Formula & Space group & System & Method & Work function Φ [eV] \\
\hline
(01-15)-oriented Mn9Tm2Th surface & #166 & - & ML-r2SCAN & 3.53 \\
Ta2Rh8Ga & P4/mmm & (101) surface & ML-r2SCAN & 4.52 \\